Zr₅RuCu₄ in P4/mmm by ML-DFT (r2SCAN) → Re ε_r at 633 nm wavelength -3.4
Ag₃As₂Bi₂ in C2/m by ML-r²SCAN+rVV10 → Re ε_r at 633 nm wavelength 3.6
Y2Ag4Zn5 in Fmmm by ML-DFT (r2SCAN) → Re ε_r at 633 nm wavelength -9.0
Mg₂ZnGa in Fm3̄m by ML-DFT (r2SCAN) → Re ε_r at 633 nm wavelength -26.9
Zr5Zn5Ag2GeB2 in P4mm by ML-DFT (r2SCAN) → Re ε_r at 633 nm wavelength 2.1
BaNi2Ti3 in Cmcm by ML-DFT (r2SCAN) → Re ε_r at 633 nm wavelength 1.1
TaGa₂ in I4/mcm by ML-DFT (r2SCAN) → Re ε_r at 633 nm wavelength 4.3
GaHf2Te4 in C2/m by ML-r²SCAN+rVV10 → Re ε_r at 633 nm wavelength 6.1
PrCuAs₂ in P4/nmm by ML-DFT (r2SCAN) → Re ε_r at 633 nm wavelength 4.0
Ca₂Rh₂As in C2/c by ML-DFT (r2SCAN) → Re ε_r at 633 nm wavelength 1.2
La₂Au₅Sn₃ in P4̄m2 by ML-DFT (r2SCAN) → Re ε_r at 633 nm wavelength -4.4
La₅Ca₄BiCu₁₅ in P3̄m1 by ML-DFT (r2SCAN) → Re ε_r at 633 nm wavelength -6.6
Ba₂SrAu in C2/m by ML-DFT (r2SCAN) → Re ε_r at 633 nm wavelength -7.6
Nb₅Ir₄Ag in P4/mmm by ML-DFT (r2SCAN) → Re ε_r at 633 nm wavelength 7.4
Cd2SnTe in P21/m by ML-r²SCAN+rVV10 → Re ε_r at 633 nm wavelength 8.3
Th2TaAuC in P4/mmm by ML-DFT (r2SCAN) → Re ε_r at 633 nm wavelength -1.8